At the ML-r2SCAN+rVV10 with HSE06 band edges level, the monolayer GaTe/Zr (0001) interface (remark: this method failed a lab check) shows a Schottky barrier height for electrons of 0.78 eV. At the ML-r2SCAN+rVV10 with HSE06 band edges level, the monolayer SnS/Ru (0001) interface (remark: this method failed a lab check) shows a Schottky barrier height for electrons of 0.82 eV.